According to ML-r2SCAN+rVV10, Ge1 O1 S1 (P1) (T = 300 K) has a percentage of κ_lat carried by phonon coherences of 2.5.